Estimated by a model fitted to DFT

P42/mnm MoO2(001) on Pnma SrGd2O4(001) by ML-estimated r2SCAN+rVV10 (remark: this method failed a lab check: work of separation) => ideal work of separation 1.9 J m⁻²
Pnma Ca2Ge(001) on F-43m CdTe(111)B by ML-estimated r2SCAN+rVV10 => ideal work of separation 1.2 J m⁻²
Ti₃AlC(100) [Pm3̄m] covered by Au(111) [Fm3̄m] by ML-estimated r2SCAN+rVV10 => ideal work of separation 3.1 J m⁻²
HfO₂(010) [Pbca] covered by GdTaO₄(001) [P2/c] by ML-estimated r2SCAN+rVV10 => ideal work of separation 3.1 J m⁻²
Ge(110) [Fd3̄m] covered by ZnSnP₂(110) [I4̄2d] by ML-estimated r2SCAN+rVV10 => ideal work of separation 2.2 J m⁻²
Nb₃Sn(110) [Pm3̄n] covered by SrPd₂(100) [Fd3̄m] by ML-estimated r2SCAN+rVV10 => ideal work of separation 3.4 J m⁻²
W(110) in contact with Sc-terminated ScB₂(0001) by ML-estimated r2SCAN+rVV10 (remark: this method has passed no lab check, and failed one on pairs that react) => ideal work of separation 4 J m⁻²
R-3m As(0001) on R-3m Bi2Te3(0001) by ML-estimated r2SCAN+rVV10 (remark: this method failed a lab check: work of separation) => ideal work of separation 0.3 J m⁻²
CuInTe₂(110) [I4̄2d] covered by As₂Se₃(010) [P2₁/c] by ML-estimated r2SCAN+rVV10 => ideal work of separation 0.3 J m⁻²
CdSnP₂(100) [I4̄2d] covered by ThTe(100) [Pm3̄m] by ML-estimated r2SCAN+rVV10 (remark: this method failed a lab check: work of separation) => ideal work of separation 2.8 J m⁻²
BaF₂(111) [Fm3̄m] covered by K₂SO₄(100) [Pnma] by ML-estimated r2SCAN+rVV10 => ideal work of separation 0.3 J m⁻²
OsAl₂(001) [I4/mmm] covered by Y₄C₅(110) [Pbam] by ML-estimated r2SCAN+rVV10 (remark: this method failed a lab check: work of separation) => ideal work of separation 2.2 J m⁻²
Fm-3m BaTe(100) on Cmcm MgTi2O5(110) by ML-estimated r2SCAN+rVV10 => ideal work of separation 0.8 J m⁻²
Mg₂GeO₄(111) [Fd3̄m] covered by B₆P(011̄2) [R3̄m] by ML-estimated r2SCAN+rVV10 => ideal work of separation 3.5 J m⁻²
Fm-3m Co(100) on Pm-3n V3Ge(100) by ML-estimated r2SCAN+rVV10 => ideal work of separation 4.7 J m⁻²
CuZn(110) in contact with Nb₂C(011̄2) by ML-estimated r2SCAN+rVV10 (remark: this method has passed no lab check, and failed one on pairs that react) => ideal work of separation 3.1 J m⁻²